Surrogate-model predictions

1. zinc-blende GaP (F-43m), Sb on Ga's site next to a vacancy of P: surrogate HSE06 binding energy of the complex (positive if bound) for Sb_{Ga}^{0} + V_{P}^{2-} ⇌ (Sb_{Ga}–V_{P})^{2-} 1.98 eV
2. GaN, nearest-neighbor In_{Ga}–Ni_{i} pair: estimated HSE06 binding energy of the complex (positive if bound) for In_{Ga}^{0} + Ni_{i}^{+} ⇌ (In_{Ga}–Ni_{i})^{+} 0.05 eV
3. monoclinic ZrO2 (P21/c), Cl on O's site next to interstitial Cr: surrogate HSE06 binding energy of the complex (positive if bound) for Cl_{O}^{0} + Cr_{i}^{-} ⇌ (Cl_{O}–Cr_{i})^{-} 0.66 eV
4. tetragonal SrTiO3 (I4/mcm), F on O's site next to In on Ti's site: ML-estimated HSE06 binding energy of the complex (positive if bound) for Fermi level at the host's own trapped hole's level 0 eV
5. sphalerite (ZnS), nearest-neighbor Re_{Zn}–Be_{i} pair: ML-HSE06 binding energy of the complex (positive if bound) for Re_{Zn}^{+} + Be_{i}^{0} ⇌ (Re_{Zn}–Be_{i})^{+} 1.2 eV
6. ordered Hf0.5Zr0.5O2 (Pc, #7), nearest-neighbor B_{Hf}–Sr_{Hf} pair, an ordered alloy: ML-HSE06 binding energy of the complex (positive if bound) for neutral defects 1.8 eV
7. CuAu-I ordered In0.5Ga0.5As, nearest-neighbor Sn_{Ga}–Ni_{i} pair, an ordered alloy: estimated HSE06 binding energy of the complex (positive if bound) for Sn_{Ga}^{+} + Ni_{i}^{0} ⇌ (Sn_{Ga}–Ni_{i})^{+} 0.06 eV
8. AlN, nearest-neighbor W_{Al}–Ni_{i} pair: surrogate HSE06 binding energy of the complex (positive if bound) for W_{Al}^{3+} + Ni_{i}^{+} ⇌ (W_{Al}–Ni_{i})^{4+} -1.65 eV